Machine-learning estimates, not calculations

According to ML-r2SCAN+rVV10, Si2N2O (100) with a trigonal SiO2 (10-10) overlayer has a work of separation per unit area of 5.62 J/m^2.
According to ML-r2SCAN+rVV10, Ir (001)/rhombohedral MoB2-type MoB2 (10−14) (remark: this method has passed no lab check, and failed one on pairs that react) has an interface separation energy of 4.92 J/m^2.